At the ML-r²SCAN+rVV10 level, amorphous Si22.5Zr11.6O61.3N4.6 (remark: a learned potential made the glass) shows a mean bond length of 1.829 Å.
According to ML-r2SCAN, rhombohedral GdCuO3 in No. 167 has a magnetisation of 0.000 T.
According to ML-r²SCAN+U, triclinic Mn3Nb2Si3O12 in No. 2 has a density of 4.49 g/cm³.
At the ML-r²SCAN+U level, IrSeF in P41212 shows an electron mass (along c) of 1.08 m_e.
At the ML-HSE06 level, F incorporated on the Se sublattice in orthorhombic HgCd2Se2S in No. 36 (remark: further charges may be stable) shows a transition level below conduction band (+1/0) of 0.01 eV.
At the ML-HSE06 level, Cd2GaAg2SbS6 in C2221 shows a net magnetic moment of 0.000 μB per atom.
At the ML-r²SCAN+rVV10 level, CaMoO4(001) with a Ru(0001) overlayer (remark: this method failed a lab check) shows a contact angle of 132 degrees.
According to ML-r²SCAN+U, cubic Ba2CrTaO6 in No. 225 has a formation energy with spin-orbit coupling of -3.19 eV/atom.
At the ML-r²SCAN+rVV10 level, trigonal LiAgReCl6 in No. 163 shows a distance to the next conduction band of its spin of 0.01 eV.
At the ML-r²SCAN shifted to the HSE06 gap level, triclinic BaAgSeF in No. 1 shows a birefringence at long wavelengths of 0.094.
At the ML-r²SCAN+rVV10 level, K2V3InBi4 in R-3m shows a largest atomic moment of 2.26 μB.
According to ML-r2SCAN, monoclinic MgIn2Ge3Te2 in No. 5 has a volume of 30.5 Å³ per atom.